Machine-learning estimates, not calculations

{"formula": "monoclinic HfO2", "case": "one Sn atom in place of a host Hf atom adjacent to a single Re atom replacing Hf", "xc": "surrogate HSE06", "binding energy (positive if they attract) (Re_Hf(0) + Sn_Hf(0) → Re_Hf–Sn_Hf(0)) [eV]": 0.01}
{"formula": "wurtzite GaN", "case": "Ca_Ga-K_i pair", "xc": "surrogate HSE06", "binding energy of the +1 complex [eV]": 0.36}
{"formula": "4H-SiC", "case": "Cl_C substitutional defect and an interstitial N atom on neighbouring sites", "xc": "ML-HSE06", "binding energy evaluated at the valence band's top [eV]": -0.91}